Approximate values from a learned model for materials that may not exist (not calculations)

According to ML-r2SCAN, PtZnAl5Sr6 (P3m1, trigonal) has a bulk modulus of 32.0 GPa.